Estimates, from a fitted model

For each compound: ML-estimated band-gap energy [electron volts]; ML-estimated Debye temperature [K]
Mg2ZnCdHgS5, 2.72 251
Na₂Hg(SnS₃)₂ [Cc], 2.56 179
Te1.42RuC0.5, 0.75 247
Nd1.45V0.55O2.28S0.66, 1.44 355
InP₀.₉Sb₀.₁, 1.12 286
Na3Sm(AsS4)2, 2.24 227
Na₀.₇Ag₀.₃NO₃, 3.38 264
BaNaScS₃, 2.94 312
SrEu₂O₄, 3.54 359
Ge0.04Eu0.96Se, 2.07 227
SnSe₀.₉₆S₀.₀₄, 0.87 190
Pb₀.₉₁Sr₀.₀₉Se, 0.39 174
Cs₂Sn₀.₉₅In₀.₀₅Br₅.₉₇, 2.82 113
Cs₂.₇Rb₀.₃Sb₂I₉, 1.99 111
RbK₂As, 0.85 180
Cd2SiTe2Se2 [P21/m], 1.89 172
CdSi₀.₉₈Ge₀.₀₂P₂, 2.22 362
Si₂S₃, 3.23 258
MnSbS₂F [C2/m], 2.02 249
Lu₂CdSe₃.₉₈S₀.₀₂ [Fd3̄m], 1.91 191
Rh₂CdS₄, 1.31 283
Dy0.1Sm1.9MnCoO6 [P21/c], 1.31 421
Cs₄CdAu₂Cl₁₂, 2.19 131
KZn₂GaF₂O₃, 4.97 354